Surrogate-model predictions

| Crystal | Theory | Remark | Work of separation [J/m²] |
|---|---|---|---|
| tetragonal GeO₂(100) with a fcc Al(110) overlayer | surrogate r2SCAN+rVV10 | this method failed a lab check: work of separation | 1.65 |
| Cmcm ScGe(111) on I4/mcm Hf2Ge(101) | surrogate r2SCAN+rVV10 | - | 2.93 |
| monoclinic Ba₂Bi₂O₅(100) with a MAX-phase Ti₂AlN(0001) overlayer | surrogate r2SCAN+rVV10 | this method failed a lab check: work of separation | 2.69 |
| Pm-3m CoAl(110) on Fm-3m Ir(111) | surrogate r2SCAN+rVV10 | - | 4.9 |
| orthorhombic Zr₂Se(100) with a cubic ScB₁₂(110) overlayer | surrogate r2SCAN+rVV10 | - | 2.64 |
| cubic RbI(100) with an orthorhombic HfSi(210) overlayer | surrogate r2SCAN+rVV10 | this method failed a lab check: work of separation | 0.53 |
| Cmcm Y3Ge4(001) on P63/mcm Zr5Si3(10-10) | surrogate r2SCAN+rVV10 | - | 2.55 |
| orthorhombic LiC(101) with a cubic BaO(100) overlayer | surrogate r2SCAN+rVV10 | - | 0.83 |